## amorphous Ga₂₁Sb₂₁Se₈Te₅₀
ML-r²SCAN with HSE06's shift results
remark: a learned potential made the glass; this method failed a lab check
predicted Tauc gap: 0.85 eV

## Zr₃Ba/amorphous Al₂O₃ stack, interfacial oxygen 7 nm⁻²
ML-r2SCAN results
remark: a learned potential made the glass
unrelaxed work of separation: 2.22 J/m²

## Pd₂B on Ge(110)
ML-r²SCAN with HSE06 band edges results
remark: this method failed a lab check
electron barrier: 0.58 eV

## Rh(110)/WSi₂N₄ monolayer junction
ML-r²SCAN+rVV10 results
unrelaxed work of separation: 0.83 J/m²

## amorphous WZrOxNy (W:Zr = 82:18, O:N = 93:7)
ML-r²SCAN+rVV10 results
remark: a learned potential made the glass
Young's modulus: 49.5 GPa

## MgCu2 on Ge(111)
ML-r2SCAN results
interface energy: 0.52 J/m²

## monoclinic Sr₂₃Si₈TeO₄₀ [P2, monoclinic]
ML-r2SCAN results
bulk modulus: 85 GPa

## KTaO₃/SrSnO₃ heterojunction, (001) orientation, at the in-plane lattice constant of K₀.₅Na₀.₅Ta₀.₂₅Nb₀.₇₅O₃
an ML model of a dielectric-dependent hybrid+SOC results
remark: this method failed a lab check
hole barrier from the first layer into the second: 0.43 eV

## amorphous BaGeOxNy (Ba:Ge = 59:41, O:N = 50:50)
ML-r2SCAN results
remark: a learned potential made the glass
static dielectric constant: 16.1

## monoclinic ordered In₀.₅Ga₁.₅O₃ [C2/c, monoclinic], (011) facet, from the bulk band edges
ML-r2SCAN results
ionization energy: 8.10 eV

## cubic Dy₂Ta₄Mo₂O₁₇ [Ia3̄, cubic]
ML-PBEsol results
remark: without LO-TO splitting
highest zone-center phonon frequency: 859 cm-1

## Er5FeSb2 [P21/c]
ML-r²SCAN+rVV10 results
remark: 4f levels left out
predicted band gap: 0.00 eV

## orthorhombic Sr₂Y(CO₃)₂F₃ [Pbcn, orthorhombic]
ML-HSE06 results
electronic permittivity: 2.57

## CoSc6Sn2 [P-62m]
ML-OFR2 results
predicted band gap: 0.00 eV

## Al3BC3 [P-3c1], Si on C's site, in the growth that favours it most
ML-r²SCAN with HSE06 band edges results
remark: further charges may be stable
formation energy with Fermi level in mid gap: 2.69 eV

## Dy2PtSn [P21/m]
ML-r²SCAN+rVV10 results
shear modulus: 41.8 GPa

## hexagonal KGa₂Mo₆N₉ [P6̄c2, hexagonal]
ML-r2SCAN results
formation energy: -0.49 eV/atom

## TiZn₂ on c-BN(001)
ML-r2SCAN results
interface energy: 3.10 J/m²

## orthorhombic Sr₂Os₂Zn [Immm, orthorhombic]
ML-r2SCAN results
plasma frequency: 4.45 eV

## FeNi(001) on Ca₄Bi₂O(001)
ML-r²SCAN+rVV10 results
remark: this method failed a lab check
work of separation: 1.60 J/m²

## Zr2Ga3Ag9Te7 [P63/mmc]
ML-r2SCAN results
plasma energy in r2SCAN: 1.05 eV

## monoclinic MnTi₂O₅ [C2/c, monoclinic]
ML-r²SCAN+U, with PBEsol+U's ε∞ results
static dielectric constant: 41.5

## rhombohedral Li₂Ti₃SnN₄ [R3̄m, rhombohedral]
ML-r2SCAN results
plasma frequency: 4.02 eV

## W₂B(101) on Li₂CN₂(101)
ML-r²SCAN+rVV10 results
remark: this method failed a lab check
work of separation: 1.34 J/m²

## triclinic (CO)(VF₅)(VF₆) [P1, triclinic]
ML-r²SCAN+rVV10 results
bulk modulus: 18.8 GPa

## monoclinic CrGa₆Fe₂Ni₃O₁₇ [Cc, monoclinic]
ML-r²SCAN+U results
formation energy: -1.88 eV/atom

## Ba3FeTa2O9 [P-3m1], (0001) surface
ML-r2SCAN results
surface energy: 0.99 J/m2

## orthorhombic Ba₃Zn₂Ge₃ [Cmcm, orthorhombic]
ML-r2SCAN results
bulk modulus: 38.5 GPa

## orthorhombic LiTi₂O₄ [Pmmn, orthorhombic], (010) facet
ML-r2SCAN results
surface energy: 0.91 J/m2

## amorphous As11Sn7S82
ML-r²SCAN+D3 results
remark: a learned potential made the glass
formation energy: -0.02 eV/atom

## amorphous Y₀.₆₉Ta₀.₂₃Si₀.₀₈O₁.₇₇
ML-r2SCAN results
remark: a learned potential made the glass
formation energy: -3.46 eV/atom

## amorphous As oxynitride with 27% N
an ML model of a learned potential results
density: 3.96 g/cm³